amorphous As19Ge12S69; an ML model of a learned potential; density: 2.59 g/cm³
amorphous Mg53Ta27Al20 oxide; an ML model of a learned potential; density: 4.96 g/cm³
amorphous Al66S34 oxynitride with 20% N; an ML model of a learned potential; density: 3.02 g/cm³
amorphous Se56Al22Ta22 oxide; an ML model of a learned potential; density: 4.23 g/cm³
amorphous Si69Al27Ti4 oxide; an ML model of a learned potential; density: 2.30 g/cm³
Sb0.44S0.56 glass; an ML model of a learned potential; density: 4.13 g/cm³
germanium yttrium oxynitride glass (Y/(Ge+Y) = 0.22, N/(N+O) = 0.28); an ML model of a learned potential; density: 4.28 g/cm³
Si0.54Sr0.27La0.19O1.635 glass; an ML model of a learned potential; density: 3.82 g/cm³
Si0.8La0.14Ti0.06O1.93 glass; an ML model of a learned potential; density: 2.77 g/cm³
silicon tantalum oxynitride glass (Ta/(Si+Ta) = 0.29, N/(N+O) = 0.18); an ML model of a learned potential; density: 3.88 g/cm³
Ge0.03Si0.4S0.57 glass; an ML model of a learned potential; density: 1.83 g/cm³
La0.51Y0.33Si0.1Ta0.06O1.61 glass; an ML model of a learned potential; density: 5.63 g/cm³